Estimates from a network trained on simulations for materials that may not exist

Task: estimate the ML-r²SCAN result for Al$_3$Cr$_2$Ga$_3$S$_{12}$ in R3.
Answer: mean-field ordering temperature 45 K